Machine-learning estimates, not calculations

rhombohedral Ga2O3(01-12) with a tetragonal CuAl2(110) overlayer by surrogate r²SCAN+rVV10 (remark: this method failed a lab check: work of separation) -> work per unit area to separate the interface into two free surfaces 2.08 J m-2
monoclinic MoO2(010) with a hexagonal WN(0001) overlayer by surrogate r²SCAN+rVV10 -> work per unit area to separate the interface into two free surfaces 4.29 J m-2
Chevrel-phase Mo3Te4(01-12) with a tetragonal Ta5Si3(110) overlayer by surrogate r²SCAN+rVV10 -> work per unit area to separate the interface into two free surfaces 2.26 J m-2
trigonal Sc2C(10-10) with a tetragonal Nb4O5(101) overlayer by surrogate r²SCAN+rVV10 -> work per unit area to separate the interface into two free surfaces 2.56 J m-2
Nb(110) on top of W5Si3(101) by surrogate r²SCAN+rVV10 (remark: this method has passed no lab check, and failed one on pairs that react) -> reversible work per unit area to separate the interface into two free surfaces 4.44 J m-2
hexagonal NaO(0001) with a pyrochlore Bi2Ir2O7(111) overlayer by surrogate r²SCAN+rVV10 (remark: this method failed a lab check: work of separation) -> work per unit area to separate the interface into two free surfaces 1.09 J m-2
tetragonal Hf2Ge(112) with a cubic YIr2(111) overlayer by surrogate r²SCAN+rVV10 -> work per unit area to separate the interface into two free surfaces 5.1 J m-2
cubic NiAl(111) with an orthorhombic Mo2C(010) overlayer by surrogate r²SCAN+rVV10 -> work per unit area to separate the interface into two free surfaces 4.47 J m-2
cubic K2SiF6(111) with a cubic CoAl2O4(111) overlayer by surrogate r²SCAN+rVV10 -> work per unit area to separate the interface into two free surfaces 0.41 J m-2
hexagonal YGa2(10-11) with an orthorhombic PtSi(011) overlayer by surrogate r²SCAN+rVV10 -> work per unit area to separate the interface into two free surfaces 2.1 J m-2
FeB-type ZrGe(001) with a TiSi2(021) [Cmcm] overlayer by surrogate r²SCAN+rVV10 -> work per unit area to separate the interface into two free surfaces 2.28 J m-2
AlB2-type YbSi2(10-11) with a trigonal Sc2C(0001) overlayer by surrogate r²SCAN+rVV10 -> work per unit area to separate the interface into two free surfaces 2.2 J m-2
P63/mmc Ta3AlC2(0001) on R-3m PtCoO2(01-12) by surrogate r²SCAN+rVV10 -> work per unit area to separate the interface into two free surfaces 4.17 J m-2
Fm-3m SrS(100) on Fm-3m NiO(100) by surrogate r²SCAN+rVV10 -> work per unit area to separate the interface into two free surfaces 0.74 J m-2
orthorhombic ZrPtGe(001) with a tetragonal MoSi2(001) overlayer by surrogate r²SCAN+rVV10 -> work per unit area to separate the interface into two free surfaces 3.34 J m-2
hexagonal Ta2GaC(0001) with a cubic ScB12(111) overlayer by surrogate r²SCAN+rVV10 -> work per unit area to separate the interface into two free surfaces 7.89 J m-2
cubic BP(110) with a Cu3Au-type HfIr3(110) overlayer by surrogate r²SCAN+rVV10 (remark: this method failed a lab check: work of separation) -> work per unit area to separate the interface into two free surfaces 4.01 J m-2
tetragonal BaSrTi2O6(110) [perovskite (100)] with a B2 HoHg(100) overlayer by surrogate r²SCAN+rVV10 (remark: this method failed a lab check: work of separation) -> work per unit area to separate the interface into two free surfaces 2.89 J m-2
Ga(010) on top of Mo2C(110) by surrogate r²SCAN+rVV10 (remark: this method has passed no lab check, and failed one on pairs that react) -> reversible work per unit area to separate the interface into two free surfaces 3.4 J m-2
Im-3m W(110) on P-3m1 MgAl2C2(0001) by surrogate r²SCAN+rVV10 (remark: this method failed a lab check: work of separation) -> work per unit area to separate the interface into two free surfaces 2.52 J m-2
kesterite-type Cu2ZnSnS4(100) with a tetragonal Sr4As2O(001) overlayer by surrogate r²SCAN+rVV10 -> work per unit area to separate the interface into two free surfaces 0.89 J m-2
tetragonal Ba4Sb2O(001) with a cubic NbC(100) overlayer by surrogate r²SCAN+rVV10 (remark: this method failed a lab check: work of separation) -> work per unit area to separate the interface into two free surfaces 0.74 J m-2
tetragonal Sr4As2O(001) with a Co2Si-type Ni2Ge(001) overlayer by surrogate r²SCAN+rVV10 (remark: this method failed a lab check: work of separation) -> work per unit area to separate the interface into two free surfaces 1.78 J m-2
Nb(110) on top of C49-structured TiSi2(111) by surrogate r²SCAN+rVV10 (remark: this method has passed no lab check, and failed one on pairs that react) -> reversible work per unit area to separate the interface into two free surfaces 3.67 J m-2
hexagonal VP(10-10) with a tetragonal Ta3B2(111) overlayer by surrogate r²SCAN+rVV10 -> work per unit area to separate the interface into two free surfaces 3.6 J m-2
monoclinic Ba3P14(010) with a cubic LaTe(100) overlayer by surrogate r²SCAN+rVV10 (remark: this method failed a lab check: work of separation) -> work per unit area to separate the interface into two free surfaces 0.89 J m-2
wolframite-type InNbO4(010) with a hexagonal BeO(0001)A overlayer by surrogate r²SCAN+rVV10 -> work per unit area to separate the interface into two free surfaces 1.88 J m-2
hexagonal La(0001) with a cubic RhSi(111) overlayer by surrogate r²SCAN+rVV10 -> work per unit area to separate the interface into two free surfaces 3.77 J m-2
orthorhombic CsPbBr3(010) with a hexagonal WSe2(0001) overlayer by surrogate r²SCAN+rVV10 -> work per unit area to separate the interface into two free surfaces 0.28 J m-2
inverse perovskite Ti3AlN(110) with a tetragonal CrO2(110) overlayer by surrogate r²SCAN+rVV10 -> work per unit area to separate the interface into two free surfaces 5.32 J m-2
P4/mmm FePt(001) on I4/mcm Ta2B(001) by surrogate r²SCAN+rVV10 -> work per unit area to separate the interface into two free surfaces 5.32 J m-2
Pm-3m YMg(110) on Fm-3m BaF2(111) by surrogate r²SCAN+rVV10 (remark: this method failed a lab check: work of separation) -> work per unit area to separate the interface into two free surfaces 0.8 J m-2